Learned estimates of DFT results for real and hypothetical materials.

[ML-r2SCAN shifted to the HSE06 gap] Cu3Mg2AsO6 (space group R-3c): energy at which direct absorption first reaches 1 per micrometre = 3.2 eV
[ML-r2SCAN+rVV10 shifted to the HSE06 gap] LiCdBr3 (space group P63/mmc): energy at which direct absorption first reaches 1 per micrometre = 4.3 eV
[ML-r2SCAN+U+rVV10 shifted to the HSE06 gap] KMnICl2 (space group P21/m): energy at which direct absorption first reaches 1 per micrometre = 5.0 eV
[ML-r2SCAN+rVV10 shifted to the HSE06 gap] Rb2KYH6 (space group P21/c): energy at which direct absorption first reaches 1 per micrometre = 4.5 eV
[ML-r2SCAN+rVV10 shifted to the HSE06 gap] Na4PbO3 (space group P21): energy at which direct absorption first reaches 1 per micrometre = 3.4 eV
[ML-r2SCAN+U shifted to the HSE06 gap] Li3Sn7Bi7As8O39 (space group P21212): energy at which direct absorption first reaches 1 per micrometre = 3.3 eV
[ML-r2SCAN+rVV10 shifted to the HSE06 gap] C8H18ClNO2TiZn (space group P-1): energy at which direct absorption first reaches 1 per micrometre = 4.3 eV
[ML-r2SCAN shifted to the HSE06 gap] Ac4FeAl3O12 (space group Im-3m): energy at which direct absorption first reaches 1 per micrometre = 4.1 eV
[ML-r2SCAN shifted to the HSE06 gap] K4MgTi2Zn2Se10 (space group I-42m): energy at which direct absorption first reaches 1 per micrometre = 2.3 eV
[ML-r2SCAN+rVV10 shifted to the HSE06 gap] Na2(BH4)Cl (space group Pna21): energy at which direct absorption first reaches 1 per micrometre = 7.2 eV
[ML-r2SCAN shifted to the HSE06 gap] Cs3Lu3HfO8 (space group P63/m): energy at which direct absorption first reaches 1 per micrometre = 5.2 eV
[ML-r2SCAN shifted to the HSE06 gap+SOC] RbCOF3 (space group P21/c): energy at which direct absorption first reaches 1 per micrometre = 8.8 eV
[ML-r2SCAN+U shifted to the HSE06 gap] CaCo2F6 (space group P-31m): energy at which direct absorption first reaches 1 per micrometre = 5.9 eV
[ML-r2SCAN shifted to the HSE06 gap] SrCaLa2O6 (space group P2): energy at which direct absorption first reaches 1 per micrometre = 4.9 eV
[ML-r2SCAN+rVV10 shifted to the HSE06 gap] Rb2SrPb2Se4 (space group C2/m): energy at which direct absorption first reaches 1 per micrometre = 1.8 eV
[ML-r2SCAN+rVV10 shifted to the HSE06 gap] C3H7BrN6 (space group R-3m): energy at which direct absorption first reaches 1 per micrometre = 5.6 eV